Estimates, from a fitted model

# ML-estimated H_V [GPa]; ML-estimated formation enthalpy [eV/atom]; ML-estimated melting point [kelvin]; ML-estimated thermal conductivity [W m⁻¹ K⁻¹]
Sb12S = 0.97 -0.05 713 6.3
SnB2O5 = 11.8 -2.38 1469 10
Al3K5F14 = 1.24 -3.60 998 2.7
Ti0.96V0.21Cr0.732Fe1.098 = 9.3 -0.19 1638 19
Pt0.94Ni0.06Sb0.57Bi1.35 = 4.81 -0.35 1052 1.7
CuNdGe = 3.78 -0.71 1529 10
Yb2Tl4Sb2SnSe10 = 1.03 -0.77 1034 0.44
nitrogen trichloride (NCl3) = 0.53 0.09 192 1.6